crystal  space group  system  functional  remark  result
LaScGa2 intermetallic  P4/mmm, tetragonal  (1 1 1) surface plane  ML-r2SCAN  -  workfunction 3.42 eV
amorphous B72N20Si8 at 2.456 g/cm³  -  -  ML-r2SCAN+rVV10  a learned potential made the glass  modulus of elasticity in tension 283 GPa
Pm-3m Mg3NF3(100) on Fm-3m Cs2GeF6(110)  -  -  ML-r2SCAN+rVV10 with HSE06 band edges  -  valence band offset of Mg3NF3 with respect to Cs2GeF6 4.88 eV
Ge/Ge0.40625Si0.59375 heterojunction on a (110) GaAs substrate  -  -  ML-HSE06 + SOC  this method failed a lab check  conduction band offset of Si0.59375Ge0.40625 with respect to Ge -0.20 eV